Estimates for ideal, clean interfaces

{"compound": "Mn3Ga(001) (I4/mmm) deposited on MgAg(100) (Pm-3m)", "method": "surrogate r2SCAN+rVV10", "work of separation (WoS) [J m⁻²]": 2.37}
{"compound": "I4/mmm Pt2Si(101) on Fd-3m HfMo2(111)", "method": "surrogate r2SCAN+rVV10", "work of separation (WoS) [J m⁻²]": 4.16}
{"compound": "ZrRh3(100) (Pm-3m) deposited on TiPtGe(110) (F-43m)", "method": "surrogate r2SCAN+rVV10", "remark": "this method failed a lab check: work of separation", "work of separation (WoS) [J m⁻²]": 4.27}
{"compound": "P-3m1 PtS2(0001) on P63/mmc SrIn2P2(0001)", "method": "surrogate r2SCAN+rVV10", "work of separation (WoS) [J m⁻²]": 0.93}
{"compound": "FePt(100) (P4/mmm) deposited on Y2BiO2(101) (I4/mmm)", "method": "surrogate r2SCAN+rVV10", "work of separation (WoS) [J m⁻²]": 2.2}
{"compound": "P3221 SiO2(01-11) on Fm-3m RbCl(100)", "method": "surrogate r2SCAN+rVV10", "work of separation (WoS) [J m⁻²]": 0.36}
{"compound": "Fm-3m PtIn2(111) on P6/mmm ThNi2(0001)", "method": "surrogate r2SCAN+rVV10", "work of separation (WoS) [J m⁻²]": 2.56}
{"compound": "I41/amd Sn(100) on P21/c ZrO2(11-1)", "method": "surrogate r2SCAN+rVV10", "remark": "this method failed a lab check: work of separation", "work of separation (WoS) [J m⁻²]": 0.53}
{"compound": "ScAl3(110) (Pm-3m) deposited on ZrS3(001) (P2_1/m)", "method": "surrogate r2SCAN+rVV10", "remark": "this method failed a lab check: work of separation", "work of separation (WoS) [J m⁻²]": 1.77}
{"compound": "P6/mmm NbAu2(10-10) on Im-3m W(100)", "method": "surrogate r2SCAN+rVV10", "work of separation (WoS) [J m⁻²]": 5.17}
{"compound": "HfH2(101) (I4/mmm) deposited on SrZrN2(10-14) (R-3m)", "method": "surrogate r2SCAN+rVV10", "remark": "this method failed a lab check: work of separation", "work of separation (WoS) [J m⁻²]": 1.15}
{"compound": "I4/mmm WSi2(001) on Cmcm CaTi2O4(010)", "method": "surrogate r2SCAN+rVV10", "work of separation (WoS) [J m⁻²]": 2.88}
{"compound": "SiTe2(0001) (P-3m1) deposited on As2S3(010) (P2_1/c)", "method": "surrogate r2SCAN+rVV10", "remark": "this method failed a lab check: work of separation", "work of separation (WoS) [J m⁻²]": 0.22}
{"compound": "YRh2(110) (Fd-3m) deposited on InP(110) (F-43m)", "method": "surrogate r2SCAN+rVV10", "remark": "this method failed a lab check: work of separation", "work of separation (WoS) [J m⁻²]": 2.7}
{"compound": "SrGa4(103) (I4/mmm) deposited on GeO2(110) (P4_2/mnm)", "method": "surrogate r2SCAN+rVV10", "remark": "this method failed a lab check: work of separation", "work of separation (WoS) [J m⁻²]": 1.1}
{"compound": "CuScS2(11-20) (P3m1) deposited on GeO2(100) (P4_2/mnm)", "method": "surrogate r2SCAN+rVV10", "work of separation (WoS) [J m⁻²]": 0.55}
{"compound": "SmRh(100) (Pm-3m) deposited on YP(100) (Fm-3m)", "method": "surrogate r2SCAN+rVV10", "work of separation (WoS) [J m⁻²]": 2.41}
{"compound": "Sb(01-15) (R-3m) deposited on Na(110) (Im-3m)", "method": "surrogate r2SCAN+rVV10", "work of separation (WoS) [J m⁻²]": 1}
{"compound": "RuAl(110) in contact with LiF(110) (rock salt structure)", "method": "surrogate r2SCAN+rVV10", "remark": "this method failed a lab check: a work of adhesion's change between two substrates", "interfacial cleavage energy [J m⁻²]": 0.69}
{"compound": "Bi2Ir2O7(111) (Fd-3m) deposited on ZrO2(101) (P4_2/nmc)", "method": "surrogate r2SCAN+rVV10", "remark": "this method failed a lab check: work of separation", "work of separation (WoS) [J m⁻²]": 2.43}
{"compound": "TiTe2(0001) (P-3m1) deposited on MoSe2(0001) (P6_3/mmc)", "method": "surrogate r2SCAN+rVV10", "remark": "this method failed a lab check: work of separation", "work of separation (WoS) [J m⁻²]": 0.3}
{"compound": "Nb5Se4(100) (I4/m) deposited on Sn(101) (I4_1/amd)", "method": "surrogate r2SCAN+rVV10", "work of separation (WoS) [J m⁻²]": 0.43}
{"compound": "LaCd(100) (Pm-3m) deposited on CaTe(100) (Fm-3m)", "method": "surrogate r2SCAN+rVV10", "remark": "this method failed a lab check: work of separation", "work of separation (WoS) [J m⁻²]": 0.86}
{"compound": "Pd4S(100) (P-42_1c) deposited on K2Se3(010) (Cmc2_1)", "method": "surrogate r2SCAN+rVV10", "remark": "this method failed a lab check: work of separation", "work of separation (WoS) [J m⁻²]": 1.89}